Machine-learning estimates, not calculations

## anatase TiO2, one N atom in place of a host O atom paired with the Br_O substitutional defect at nearest-neighbour distance
ML-predicted HSE06 results
remark: shallow levels aren't counted
E(+6/0) − E_VBM: 2.05 eV

## bulk 2H-MoS2, N occupying one S site as a nearest neighbour of a single S vacancy
ML-HSE06 results
binding energy (positive if they attract) (Fermi level at mid-gap): 0.17 eV

## 4H-SiC, Fe_i interstitial paired with a H_i interstitial
ML-HSE06 results
remark: shallow levels aren't counted
+1/0 ionization level above the VBM: 1.39 eV

## wurtzite GaN, C at a site normally held by Ga with a single Li interstitial as its nearest neighbour
ML-estimated HSE06 results
remark: shallow levels aren't counted
location of ε(+2/+1) above the valence band edge: 2.86 eV